Machine-learning estimates, not calculations

[ML-predicted hybrid DFT (HSE06)] bixbyite In2O3 (space group Ia-3), Br on O's site next to C on In's site: binding energy Eb for (Br_O-C_In)••••• formed from Br_O••• + C_In•• (energy cost of separating the pair) = 0.45 eV
[surrogate hybrid DFT (HSE06)] quartz-type germanium(IV) oxide, C-Mn pair (C_O–Mn_i): binding energy Eb for (C_O-Mn_i)•••• formed from C_O•• + Mn_i•• (energy cost of separating the pair) = -1.21 eV
[ML-predicted hybrid DFT (HSE06)] wurtzite gallium mononitride, In-Te pair (In_Ga–Te_N): binding energy Eb for neutral pair from neutral constituents (energy cost of separating the pair) = -0.1 eV
[ML-hybrid DFT (HSE06)] 3C-gallium monophosphide, Fe-N pair (Fe_Ga–N_P): binding energy Eb for n-type limit, EF = Ec (energy cost of separating the pair) = 0.34 eV
[ML-predicted hybrid DFT (HSE06)] diamond cubic elemental silicon, Al-I pair (Al_Si–I_Si): binding energy Eb for (Al_Si-I_Si)•• formed from Al_Si′ + I_Si••• (energy cost of separating the pair) = 1.78 eV
[estimated hybrid DFT (HSE06)] HfZrO4 (space group Pc), vacancy of O next to interstitial Co, an ordered alloy: binding energy Eb for (v_O-Co_i)••• formed from v_O•• + Co_i• (energy cost of separating the pair) = 0.37 eV
[ML-hybrid DFT (HSE06)] A-lanthanum sesquioxide, W-Li pair (W_La–Li_i): binding energy Eb for n-type limit, EF = Ec (energy cost of separating the pair) = 0.89 eV
[estimated hybrid DFT (HSE06)] gallium(III) antimonide-I, Fe-Ni pair (Fe_i–Ni_i): binding energy Eb for p-type limit, EF = Ev (energy cost of separating the pair) = 0.14 eV
[ML-predicted hybrid DFT (HSE06)] 4H-carborundum (space group P6_3mc), Pd-O pair (Pd_C–O_i): binding energy Eb for (Pd_C-O_i)× formed from Pd_C× + O_i× (energy cost of separating the pair) = 1.36 eV
[ML-hybrid DFT (HSE06)] 2H-WSe2 (space group P63/mmc), Be on W's site next to interstitial O: binding energy Eb for (Be_W-O_i)′′ formed from Be_W′′ + O_i× (energy cost of separating the pair) = 0.58 eV
[ML-estimated hybrid DFT (HSE06)] c-boron monoarsenide, Be-Te pair (Be_B–Te_As): binding energy Eb for neutral pair from neutral constituents (energy cost of separating the pair) = 2.6 eV
[estimated hybrid DFT (HSE06)] diamond-cubic germanium, S-Li pair (S_Ge–Li_i): binding energy Eb for neutral pair from neutral constituents (energy cost of separating the pair) = 0.61 eV
[ML-hybrid DFT (HSE06)] rock-salt magnesium monoxide, Sn-Y pair (Sn_Mg–Y_Mg): binding energy Eb for (Sn_Mg-Y_Mg)• formed from Sn_Mg× + Y_Mg• (energy cost of separating the pair) = 0.2 eV
[ML-predicted hybrid DFT (HSE06)] alpha-quartz silicon(IV) oxide, P-F pair (P_O–F_i): binding energy Eb for EF = Ev + Eg/2 (energy cost of separating the pair) = 2.12 eV
[ML-hybrid DFT (HSE06)] cubic diamond (carbon), N-O pair (N_C–O_C): binding energy Eb for (N_C-O_C)• formed from N_C• + O_C× (energy cost of separating the pair) = 2.51 eV
[estimated hybrid DFT (HSE06)] 2H-moly disulfide (space group P6_3/mmc), P-Na pair (P_Mo–Na_i): binding energy Eb for neutral pair from neutral constituents (energy cost of separating the pair) = 1.84 eV
[ML-estimated hybrid DFT (HSE06)] rutile titanium(IV) oxide, Mg-Cu pair (Mg_Ti–Cu_i): binding energy Eb for (Mg_Ti-Cu_i)× formed from Mg_Ti′′ + Cu_i•• (energy cost of separating the pair) = 0.47 eV
[ML-predicted hybrid DFT (HSE06)] zinc-blende indium monophosphide, complex of Si substituting for In and the vanadium interstitial: binding energy Eb for (Si_In-vanadium_i)× formed from Si_In• + vanadium_i× + e⁻ (energy cost of separating the pair) = 0.35 eV
[surrogate hybrid DFT (HSE06)] beta-gallium sesquioxide, Ni-Ni pair (Ni_i–Ni_i): binding energy Eb for neutral pair from neutral constituents (energy cost of separating the pair) = 0.36 eV
[ML-predicted hybrid DFT (HSE06)] zircon-type hafnium(IV) silicate, Mg-vacancy pair (Mg_Si–v_Si): binding energy Eb for (Mg_Si-v_Si)′′′′′′ formed from Mg_Si′′ + v_Si′′′′ (energy cost of separating the pair) = -2.07 eV
[ML-hybrid DFT (HSE06)] θ-aluminum(III) oxide (space group C2/m), Mo-Zn pair (Mo_Al–Zn_Al): binding energy Eb for neutral pair from neutral constituents (energy cost of separating the pair) = 3.39 eV
[surrogate hybrid DFT (HSE06)] hafnium(IV) oxide (space group Pca2_1), P-vacancy pair (P_O–v_O): binding energy Eb for EF = Ev + Eg/2 (energy cost of separating the pair) = 1.55 eV
[ML-estimated hybrid DFT (HSE06)] zinc-blende ZnTe, Nb-vacancy pair (Nb_Zn–v_Te): binding energy Eb for n-type limit, EF = Ec (energy cost of separating the pair) = 0.67 eV
[ML-estimated hybrid DFT (HSE06)] 2H-tungsten(IV) sulfide, Ge-Si pair (Ge_W–Si_W): binding energy Eb for neutral pair from neutral constituents (energy cost of separating the pair) = 0.1 eV